Approximate values from a learned model for materials that may not exist (not calculations):

## trigonal RbKSeO₄ (space group P3m1, #156)
ML-r2SCAN + spin-orbit coupling results
spin-orbit-induced spin splitting in the valence band: 0.00 meV

## monoclinic Ag₃GaB₄P₄O₁₉ (space group P2₁/m, #11)
ML-r2SCAN results
highest LO phonon frequency at Γ: 1352 cm-1

## orthorhombic Pb₁₀Ce₇Y₈ (space group Cmmm, #65)
ML-r2SCAN results
ρ × λ (best axis): 44.9 ×10⁻¹⁶ Ω m²

## orthorhombic Be₃CuNb₂ (space group Immm, #71)
ML-r2SCAN results
magnitude of the spin polarisation of the Fermi-level density of states: 1.7 %

## orthorhombic Bi₃TeSe₂I₃ (space group P222₁, #17)
ML-r2SCAN+rVV10 and r2SCAN results
binding energy of the electron polaron: 18 meV

## orthorhombic C₄H₄AgN₄O₆ (space group Pmna, #53)
ML-r2SCAN+rVV10 results
zero-point vibrational energy (ZPVE): 161 meV per atom

## trigonal GdBaKBr₆ (space group P3̄1c, #163)
ML-r2SCAN+U+rVV10 results
asymptotic Curie temperature: -5 K

## triclinic Li₂C₄N₂H₄SeI₂ (space group P1̄, #2)
ML-r2SCAN+rVV10 results
C33: 21 GPa